Rough figures, taken from calculations and perturbed at random

## monoclinic hafnium oxide, point defect V_Hf
approximate HSE results
remark: the host may rearrange around v_Hf(0); the host may rearrange around v_Hf(-1)
acceptor level (-/0) above Ev: 2.4 eV

## α-alumina in No. 167, nearest-neighbor C_O–Hf_Al pair
approximate HSE results
remark: C_O–Hf_Al(-3) has rearranged away from the named sites; the host may rearrange around C_O–Hf_Al(-3)
pairing energy (positive = bound) for C_O (q = -2) + Hf_Al (q = -1) -> (C_O–Hf_Al) (q = -3): 0.56 eV

## SiO2 in P3221, Ag migration by the interstitial mechanism, α-quartz, charge +1
approximate r²SCAN results
migration barrier Em in the [0 0 1] direction: 0.41 eV

## 4H-silicon carbide in No. 186, point defect V_Si
approximate HSE results
remark: v_Si(-4) may not be converged; v_Si can rearrange into a lower defect
transition level (4-/3-) above Ev: 3.12 eV

## HZO in No. 7, nearest-neighbor Sc_Hf–Ta_Hf pair, alloy with ordered site occupancy
approximate HSE results
acceptor level (-/0) below Ec: 0.56 eV

## tetragonal zirconia, Zr-vacancy-assisted migration of Zr-site Al, net charge -5
approximate r²SCAN results
remark: The guest and the vacancy have formal charges of one sign, so they may repel, and be kept together only by the definition; With this defect the whole of the smaller supercell can distort from the tetragonal structure, and fall in r2SCAN by 0.8 eV; The lowest form's or the saddle's largest moves, in the smaller cell and then in HSE06, add up to over 0.8 Å, so HSE06's value is less sure
migration barrier Em in the [0 0 1] direction: 2.44 eV

## h-BN in P63/mmc, Al on B's site next to C on N's site
approximate HSE results
acceptor level (-/0) above Ev: 2.71 eV

## wurtzite GaN in P63mc, C on Ga's site next to a vacancy of Ga
approximate HSE results
pairing energy (positive = bound) for neutral defects: 3.3 eV

## β-silicon nitride in No. 176, nearest-neighbor Si_N–Ti_Si pair
approximate HSE results
remark: some electrons of Si_N–Ti_Si(-3) may be the host's own; some electrons of Si_N–Ti_Si(-4) may be the host's own; Si_N–Ti_Si(-4) may not be converged
transition level (4-/3-) above Ev: 5.47 eV